Estimated by a model fitted to DFT

ML-predicted r²SCAN+rVV10 gives Fd-3m SrPd2(100) on Fd-3m HfMo2(110) a work of separation of 3.28 J/m². ML-predicted r²SCAN+rVV10 gives Ce(111) deposited on Ta2C(01−12) (remark: this method has passed no lab check, and failed one on pairs that react) a work of separation of 3.33 J/m². ML-predicted r²SCAN+rVV10 gives V(110) deposited on Zr-terminated CaZrO3(010) (remark: this method failed a lab check: a work of adhesion's change between two substrates) a work of separation of 2.24 J/m². ML-predicted r²SCAN+rVV10 predicts that CaTiO3(010) (Pnma)/La2Si2O7(011) (P2_1/c) has a work of separation of 1.26 J/m². ML-predicted r²SCAN+rVV10 gives PdSi(101) (Pnma)/SrMg2Sb2(0001) (P-3m1) (remark: this method failed a lab check: work of separation) a work of separation of 1.47 J/m². ML-predicted r²SCAN+rVV10 gives CuZn(110) on CeO2(111) (fluorite structure) (remark: this method failed a lab check: a work of adhesion's change between two substrates) a work of separation of 1.28 J/m². ML-predicted r²SCAN+rVV10 gives Na2PtO2(011) (Immm)/Cu2ZnSiS4(110) (Pmn2_1) a work of separation of 0.52 J/m². ML-predicted r²SCAN+rVV10 predicts that R-3m KPrS2(0001) on I-42d AgGaTe2(101) has a work of separation of 0.31 J/m².